## WYN3(11-1) surface (C2/c), from the bulk band edges
ML-HSE06 results
ionization energy: 5.36 eV